Machine-learning estimates, not calculations

hexagonal SiC (silicon carbide) (space group No. 186), S diffusing interstitially, 4H, charge state -2
functional: ML-DFT (r2SCAN)
migration barrier: 1.7 eV

hexagonal AlN (aluminum nitride) (space group No. 186), Si diffusing interstitially, wurtzite, charge state -2
functional: ML-predicted DFT (r2SCAN)
migration barrier: 1.39 eV

cubic Sc$_{2}$O$_{3}$ (scandia) (space group No. 206), O-vacancy-assisted migration of O-site Cl, bixbyite, charge state +3
functional: estimated DFT (r2SCAN)
migration barrier: 1.91 eV

orthorhombic Si$_{2}$N$_{2}$O (disilicon dinitride oxide) (space group No. 36), F diffusing interstitially, orthorhombic, charge state +1
functional: surrogate DFT (r2SCAN)
migration barrier: 1.26 eV

SnO2 (space group P42/mnm), Fe migration by the vacancy mechanism, rutile, on Sn's site, paired with a vacancy of Sn, charge -4
functional: ML-DFT (r2SCAN)
migration barrier: 2.5 eV

tetragonal ZrSiO$_{4}$ (zirconium silicate) (space group No. 141), Al diffusing interstitially, zircon-type, charge state +1
functional: estimated DFT (r2SCAN)
migration barrier: 1.31 eV

BN (space group F-43m), Sr migration by the vacancy mechanism, zinc-blende, on B's site, paired with a vacancy of B, charge -4
functional: ML-estimated DFT (r2SCAN)
migration barrier: 3.67 eV

monoclinic Ga$_{2}$O$_{3}$ (gallium(III) oxide) (space group No. 12), Pt diffusing interstitially, β-phase, charge state +4
functional: ML-estimated hybrid DFT (HSE06)
migration barrier: 1.67 eV

hexagonal GaN (gallium nitride) (space group No. 186), Mn diffusing interstitially, wurtzite, charge state +3
functional: ML-predicted DFT (r2SCAN)
migration barrier: 1.33 eV

tetragonal SnO (tin monoxide) (space group No. 129), Si diffusing interstitially, tetragonal, charge state +2
functional: ML-estimated hybrid DFT (HSE06)
migration barrier: 1.13 eV

cubic CaF$_{2}$ (calcium fluoride) (space group No. 225), Ni diffusing interstitially, fluorite-type, charge state +1
functional: estimated DFT (r2SCAN)
migration barrier: 1.52 eV

Si (space group Fd-3m), Y migration by the interstitial mechanism, diamond-cubic, charge +1
functional: estimated DFT (r2SCAN)
migration barrier: 1.54 eV

cubic C (carbon) (space group No. 227), Be diffusing interstitially, diamond-cubic, charge state +2
functional: estimated DFT (r2SCAN)
migration barrier: 1.05 eV

rhombohedral LaAlO$_{3}$ (LAO) (space group No. 167), In diffusing interstitially, rhombohedral, charge state +3
functional: ML-predicted hybrid DFT (HSE06)
migration barrier: 1.33 eV

cubic In$_{2}$O$_{3}$ (indium(III) oxide) (space group No. 206), Pd diffusing interstitially, bixbyite, charge state 0
functional: ML-predicted DFT (r2SCAN)
migration barrier: 0.79 eV

HfO2 (space group P21/c), Co migration by the interstitial mechanism, monoclinic, charge +1
functional: ML-hybrid DFT (HSE06)
migration barrier: 3.11 eV